{"formula": "AgPdAl", "sg": "P213", "case": "(110) surface", "xc": "ML-RPBE", "RPBE ΔE_ads(*S) [eV]": -1.3}
{"formula": "MgAlNi", "sg": "P-62m", "case": "(11-21) surface", "xc": "an ML model of the study of adsorption in HSE06+D4 (starting from r2SCAN's structures)", "ΔE_ads of H (HSE06-D4) [eV]": -0.7}
{"formula": "Rh17Se15", "sg": "Pm-3m", "case": "(100) surface", "xc": "an ML model of the study of adsorption in HSE06+D4 (starting from r2SCAN's structures)", "ΔE_ads of N (HSE06-D4) [eV]": 0.7}
{"formula": "ZnNb6Zr14Sb2C7", "sg": "Cmcm", "case": "(010) surface", "xc": "ML-BEEF-vdW, on RPBE's structures", "BEEF-vdW carbon adsorption energy E_ads [eV]": 1.4}
{"formula": "TiZr4ScSi4", "sg": "P4/m", "case": "(100) surface", "xc": "an ML model of the study of adsorption in HSE06 (starting from r2SCAN's structures)", "HSE06-calculated hydrogen adsorption energy ΔE_H [eV]": -1.2}
{"formula": "BaNi3Si2", "sg": "P63/mmc", "case": "(10-10) surface", "xc": "ML-DFT (r2SCAN)", "H adsorption energy (r2SCAN) [eV]": -0.7}
{"formula": "Ti2HfBa4O10", "sg": "Cmcm", "case": "(010) surface", "xc": "ML-RPBE", "RPBE-calculated adsorption energy E_ads for COOH [eV]": 0.2}
{"formula": "PuAg2Co3", "sg": "P4/mmm", "case": "(001) surface", "xc": "ML-RPBE", "RPBE ΔE_ads(*H) [eV]": 0.1}
{"formula": "AlHgAsTe", "sg": "R3m", "case": "(10-10) surface", "xc": "an ML model of the study of adsorption in HSE06+D4 (starting from r2SCAN+rVV10's structures)", "ΔE_ads of H (HSE06-D4) [eV]": 0.2}
{"formula": "Mg6CBi2", "sg": "Fm-3m", "case": "(221) surface", "xc": "ML-DFT (r2SCAN)", "H adsorption energy (r2SCAN) [eV]": -0.7}
{"formula": "Cu13Ir3Si16", "sg": "P2/m", "case": "(001) surface", "xc": "ML-RPBE", "RPBE ΔE_ads(*S) [eV]": -0.7}
{"formula": "Ga2Cu3Ca2", "sg": "C2/m", "case": "(100) surface", "xc": "ML-DFT (r2SCAN)", "N adsorption energy (r2SCAN) [eV]": -0.7}